# Estimates from a network trained on simulations for materials that may not exist (not simulated directly)

With ML-r²SCAN+rVV10 with HSE06 band edges, we obtain for iridium (111)/sodium tantalate (120) an electron injection barrier of 0.86 eV.

Calculations on tin (100)/lanthanum aluminate (10−14) with ML-r²SCAN+rVV10 with HSE06 band edges yield an electron injection barrier of 1.38 eV.

Calculations on tin (100)/zinc tungstate (010) with ML-r²SCAN+rVV10 with HSE06 band edges yield an electron injection barrier of 0.56 eV.

With ML-r²SCAN+rVV10 with HSE06 band edges, we obtain for Co(0001) on SiO2(110) (rutile structure) an electron injection barrier of 3.74 eV.

Calculations on indium (101)/calcium molybdate (112) with ML-r²SCAN+rVV10 with HSE06 band edges yield an electron injection barrier of 0.54 eV.

Calculations on titanium (0001)/strontium oxide (001) with ML-r²SCAN+rVV10 with HSE06 band edges yield an electron injection barrier of 0.54 eV.

Calculations on Zn(0001) on InTaO4(−111) (wolframite structure) with ML-r²SCAN+rVV10 with HSE06 band edges yield an electron injection barrier of 1.71 eV.

Calculations on cobalt (0001)/yttrium orthoaluminate (001) with ML-r²SCAN+rVV10 with HSE06 band edges yield an electron injection barrier of 3.40 eV.

With ML-r²SCAN+rVV10 with HSE06 band edges, we obtain for lead (001)/Sn-terminated calcium stannate (010) an electron injection barrier of 1.17 eV.

Calculations on antimony (0001)/indium tantalate (010) with ML-r²SCAN+rVV10 with HSE06 band edges yield an electron injection barrier of 2.26 eV.

Calculations on gold (001)/lanthanum scandate (100) with ML-r²SCAN+rVV10 with HSE06 band edges yield an electron injection barrier of 3.06 eV.

With ML-r²SCAN+rVV10 with HSE06 band edges, we obtain for Bi(0001) on Li-ended LiAlO2(101) (γ-LiAlO2 structure) an electron injection barrier of 3.41 eV.

With ML-r²SCAN+rVV10 with HSE06 band edges, we obtain for nickel monoaluminide (110)/ceria (111) an electron injection barrier of 0.73 eV.

With ML-r²SCAN+rVV10 with HSE06 band edges, we obtain for silver (111)/rutile-type silica (100) an electron injection barrier of 2.09 eV.

With ML-r²SCAN+rVV10 with HSE06 band edges, we obtain for beryllium (0001)/Sr-terminated strontium stannate (010) an electron injection barrier of 0.35 eV.

With ML-r²SCAN+rVV10 with HSE06 band edges, we obtain for cobalt aluminide (110)/potassium chloride (001) an electron injection barrier of 3.09 eV.

Calculations on scandium trialuminide (111)/tin dioxide (101) with ML-r²SCAN+rVV10 with HSE06 band edges yield an electron injection barrier of -0.39 eV.

With ML-r²SCAN+rVV10 with HSE06 band edges, we obtain for titanium nitride (001)/lithium oxide (110) an electron injection barrier of 2.65 eV.

With ML-r²SCAN+rVV10 with HSE06 band edges, we obtain for indium (101)/magnesium tungstate (010) an electron injection barrier of 0.68 eV.

Calculations on lead (111)/rutile-type germanium dioxide (100) with ML-r²SCAN+rVV10 with HSE06 band edges yield an electron injection barrier of -0.32 eV.

Calculations on gold (001)/potassium chloride (001) with ML-r²SCAN+rVV10 with HSE06 band edges yield an electron injection barrier of 3.51 eV.

Calculations on aluminum (111)/lithium gallate (100) with ML-r²SCAN+rVV10 with HSE06 band edges yield an electron injection barrier of 1.03 eV.

With ML-r²SCAN+rVV10 with HSE06 band edges, we obtain for thallium (0001)/barium oxide (110) an electron injection barrier of 0.67 eV.

Calculations on palladium (001)/baddeleyite-type hafnium oxide (−111) with ML-r²SCAN+rVV10 with HSE06 band edges yield an electron injection barrier of 2.56 eV.